Estimated by a model fitted to DFT

Task: estimate the ML-estimated DFT-r2SCAN result for Mo migration by the interstitial mechanism in Y3Al5O12 in Ia-3d (garnet, charge 0).
Answer: migration barrier 0.99 eV

Q: What does ML-estimated DFT-r2SCAN give for Nb_i diffusion in corundum Al2O3 in R-3c (net charge +5)?
A: The migration barrier is 4.71 eV.

Q: What does ML-estimated DFT-HSE06 give for C_i diffusion in rock salt MgO in Fm-3m (doubly positive)?
A: The migration barrier is 2.47 eV.

Task: estimate the surrogate DFT-HSE06 result for Ge on Zr's site next to interstitial Na in monoclinic ZrO2 in P21/c (remark: shallow levels aren't counted).
Answer: (-/+) level relative to the valence band maximum 3.56 eV

Task: estimate the estimated DFT-HSE06 result for the Co interstitial paired with the O interstitial (Co_i–O_i) in h-BN (remark: shallow levels aren't counted).
Answer: (0/+) level relative to the valence band maximum 2.62 eV

Task: estimate the ML-predicted DFT-HSE06 result for the Na interstitial paired with the vanadium interstitial in alpha-quartz SiO2 (remark: shallow levels aren't counted).
Answer: (2+/3+) level relative to the valence band maximum 2.62 eV

Task: estimate the estimated DFT-r2SCAN result for N_i diffusion in 3C-SiC in F-43m (triply positive).
Answer: migration barrier 2.55 eV

Q: What does ML-DFT-HSE06 give for P substituting for Se paired with the Na interstitial (P_Se–Na_i) in 2H-WSe2?
A: The binding energy (p-type limit, E_F = E_v, positive = bound) is 0.38 eV.

Task: estimate the estimated DFT-HSE06 result for Nb_i diffusion in wurtzite BeO in P6_3mc (doubly positive).
Answer: migration barrier 2.15 eV

Task: estimate the ML-estimated DFT-HSE06 result for a missing Zn atom paired with the N interstitial (V_Zn–N_i) in wurtzite ZnO in P6_3mc (remark: shallow levels aren't counted).
Answer: (+/2+) level relative to the valence band maximum 0.55 eV

Q: What does estimated DFT-HSE06 give for Hf_i diffusion in zinc blende GaSb in F-43m (singly positive)?
A: The migration barrier is 1.64 eV.

Q: What does ML-DFT-HSE06 give for interstitial Cr next to interstitial vanadium (V, which isn't a vacancy) in wurtzite AlN in P63mc?
A: The binding energy (Cr_i^{0} + vanadium_i^{-} ⇌ (Cr_i–vanadium_i)^{-}, positive = bound) is 1.53 eV.

Q: What does estimated DFT-HSE06 give for B on Hf's site next to Be on Hf's site in HfO2 in Pca21?
A: The binding energy (B_Hf^{0} + Be_Hf^{+} ⇌ (B_Hf–Be_Hf)^{+}, positive = bound) is 1.58 eV.

Task: estimate the surrogate DFT-HSE06 result for Se substituting for As paired with Si substituting for Ga (Se_As–Si_Ga) in zinc blende GaAs in F-43m.
Answer: binding energy (neutral defects, positive = bound) -0.1 eV

Task: estimate the surrogate DFT-HSE06 result for a Sn substitutional paired with the Cr interstitial (Sn_C–Cr_i) in cubic diamond (C).
Answer: binding energy (neutral defects, positive = bound) 1.32 eV

Task: estimate the estimated DFT-r2SCAN result for vacancy-mediated Re diffusion on the Ca sublattice in fluorite-type CaF2 in Fm-3m (net charge 0).
Answer: migration barrier 2.83 eV

Q: What does ML-predicted DFT-HSE06 give for Fe substituting for Zr paired with La substituting for Hf (Fe_Zr–La_Hf) in HfZrO4 in Pc (alloy in an ordered configuration)?
A: The binding energy (Fe_Zr^{3-} + La_Hf^{-} ⇌ (Fe_Zr–La_Hf)^{4-}, positive = bound) is -0.15 eV.

Q: What does estimated DFT-HSE06 give for Cd substituting for In paired with K substituting for In (Cd_In–K_In) in CuAu-type InGaAs2 (alloy in an ordered configuration)?
A: The binding energy (Cd_In^{-} + K_In^{0} + h⁺ ⇌ (Cd_In–K_In)^{0}, positive = bound) is 0.31 eV.

Q: What does estimated DFT-HSE06 give for Ti substituting for Si paired with W substituting for Hf (Ti_Si–W_Hf) in HfSiO4 in I4_1/amd?
A: The binding energy (Ti_Si^{0} + W_Hf^{2+} ⇌ (Ti_Si–W_Hf)^{2+}, positive = bound) is 0.27 eV.

Task: estimate the ML-estimated DFT-HSE06 result for Na substituting for La paired with the F interstitial (Na_La–F_i) in hexagonal La2O3 in P-3m1 (remark: shallow levels aren't counted).
Answer: (3-/-) level relative to the valence band maximum 1.61 eV

Q: What does ML-predicted DFT-HSE06 give for Ag substituting for In paired with the F interstitial (Ag_In–F_i) in InGaZnO4 in P2/m (alloy in an ordered configuration) (remark: shallow levels aren't counted)?
A: The (3-/2-) level relative to the valence band maximum is 2.04 eV.

Task: estimate the ML-predicted DFT-HSE06 result for Br on S's site next to interstitial Na in 2H-WS2 in P63/mmc.
Answer: binding energy (neutral defects, positive = bound) -0.52 eV

Task: estimate the ML-estimated DFT-HSE06 result for interstitial Cl next to interstitial F in cubic Sc2O3 in Ia-3.
Answer: binding energy (Cl_i^{+} + F_i^{0} ⇌ (Cl_i–F_i)^{+}, positive = bound) 0.93 eV

Task: estimate the ML-DFT-HSE06 result for Ca on In's site next to interstitial H in bixbyite In2O3 in Ia-3.
Answer: binding energy (neutral defects, positive = bound) 2.73 eV

Q: What does estimated DFT-HSE06 give for Ca on Si's site next to interstitial O in β-Si3N4 in P63/m?
A: The binding energy (Ca_Si^{+} + O_i^{0} ⇌ (Ca_Si–O_i)^{+}, positive = bound) is 1.74 eV.

Task: estimate the estimated DFT-HSE06 result for Mg substituting for Ga paired with P substituting for Ga (Mg_Ga–P_Ga) in wurtzite GaN in P6_3mc.
Answer: binding energy (neutral defects, positive = bound) 3.77 eV

Q: What does ML-predicted DFT-HSE06 give for an As substitutional paired with the Cr interstitial (As_Si–Cr_i) in c-Si?
A: The binding energy (As_Si^{+} + Cr_i^{0} ⇌ (As_Si–Cr_i)^{+}, positive = bound) is 0.11 eV.

Q: What does ML-estimated DFT-HSE06 give for C substituting for Sn paired with S substituting for O (C_Sn–S_O) in romarchite (SnO)?
A: The binding energy (E_F = E_v + E_g/2, positive = bound) is 0.84 eV.

Q: What does ML-predicted DFT-HSE06 give for Cd substituting for Sn paired with the Ni interstitial (Cd_Sn–Ni_i) in cassiterite (SnO2)?
A: The binding energy (p-type limit, E_F = E_v, positive = bound) is 1.17 eV.

Q: What does estimated DFT-HSE06 give for a Ba substitutional paired with a Bi substitutional (Ba_Ge–Bi_Ge) in Ge-I?
A: The binding energy (Ba_Ge^{-} + Bi_Ge^{+} ⇌ (Ba_Ge–Bi_Ge)^{0}, positive = bound) is 0.66 eV.

Task: estimate the ML-estimated DFT-r2SCAN result for Co_i diffusion in zinc blende ZnS in F-43m (doubly positive).
Answer: migration barrier 0.51 eV

Task: estimate the ML-predicted DFT-HSE06 result for C substituting for Si paired with Cd substituting for Ge (C_Si–Cd_Ge) in zinc blende SiGe (alloy in an ordered configuration) (remark: shallow levels aren't counted).
Answer: (-/0) level's depth below the conduction band minimum 0.86 eV